an ML model of the study of a defect (r2SCAN, against HSE06's band edges) gives substitutional Y on the Ta site in ordered LiTa0.125Nb0.875O3 (R3, rhombohedral) (remark: further charges may be stable) a defect's formation energy in mid-gap, under the growth that favours it of 1.94 eV.